C8H6N6NiZn [C2/c], (20-1) surface | ML-DFT-r2SCAN | ionisation energy: 6.25 eV
amorphous As18Ge12Ga7Te58Se5 | an ML model of a learned potential | volumetric mass density: 5.22 g/cm³